Within ML-hybrid DFT (HSE06), F3PS4Sn3 in #146 is found to have an electronic contribution to the dielectric constant of 4.29.